# Predictions of a model fitted to DFT for materials that may not exist

| formula | space group | case | method | remark | result |
|---|---|---|---|---|---|
| Lu3Cu3Pd8 | Immm | (001) surface | ML-r²SCAN | - | work function 4.21 eV |
| monolayer ZrNCl on PdBi2 | - | - | ML-r2SCAN+rVV10 | - | unrelaxed work of separation 0.29 J/m² |
| S in Ta at 600 K | - | - | ML-r²SCAN | - | free energy of segregation to grain boundaries -2.33 eV |
| Fr4Os2PdO4F10 | C2/m | - | ML-r²SCAN | without LO-TO splitting | top optical phonon 931 cm⁻¹ |
| Si0.0625Ge0.9375/Si0.46875Ge0.53125 heterojunction (substrate: Si0.53125Ge0.46875(001)) | - | - | ML-HSE06 with spin–orbit coupling | this method failed a lab check | electron barrier from the first layer into the second -0.19 eV |
| YTiAs2 | R-3m | - | ML-r²SCAN | - | resistivity at 300 K 38.2 μΩ cm |
| In2GeS | I-42d | (101) surface, from the bulk band edges | ML-HSE06 | - | ionization potential 5.11 eV |
| a-W0.56Hf0.44Ox | - | - | ML-r2SCAN+rVV10 | a learned potential made the glass | density 6.63 g/cm³ |